Crystal  Space group  Theory  Absorption of a small sphere in water (700 to 1350 nm) [μm²/μm³]
PtCu₂Ga  P4/mmm, #123  ML-r²SCAN  4.86